These calculated values have been blurred a little, so none is exact

Crystal & Symmetry & System & Functional & Remark & Result \\
\hline
monoclinic hafnia & P2₁/c & nearest-neighbor Si_Hf–In_Hf pair & approximate hybrid DFT (HSE06) & some electrons of In_Hf–Si_Hf(-3) may be the host's own; some electrons of Si_Hf(-2) may be the host's own & binding energy (positive if they attract) (In_Hf(-1) + Si_Hf(-2) → In_Hf–Si_Hf(-3)) -0.04 eV \\
HfZrO4 & Pc & La on Zr's site next to Y on Zr's site, an ordered alloy & approximate hybrid DFT (HSE06) & - & binding energy (positive if they attract) (between neutral defects) 0.99 eV \\
β-gallium(III) oxide & C2/m & nearest-neighbor Hᵢ–V_Ga pair & approximate hybrid DFT (HSE06) & v_Ga–H_i can rearrange into a lower defect; v_Ga can rearrange into a lower defect & binding energy (positive if they attract) (between neutral defects) 4.02 eV \\
wurtzite gallium(III) nitride & P6₃mc & nearest-neighbor V_Ga–Mn_Ga pair & approximate hybrid DFT (HSE06) & - & binding energy (positive if they attract) (Fermi level at the conduction band's bottom) -0.67 eV \\
alpha-quartz silicon dioxide & - & nearest-neighbor Cuᵢ–Zr_Si pair & approximate hybrid DFT (HSE06) & - & binding energy (positive if they attract) (between neutral defects) 0.41 eV \\
2H-aluminum nitride & - & nearest-neighbor Ti_Al–O_N pair & approximate hybrid DFT (HSE06) & - & binding energy (positive if they attract) (between neutral defects) 1.47 eV \\
rock salt magnesia & - & nearest-neighbor Li_Mg–B_Mg pair & approximate hybrid DFT (HSE06) & - & binding energy (positive if they attract) (B_Mg(0) + Li_Mg(-1) → B_Mg–Li_Mg(-1)) 0.76 eV \\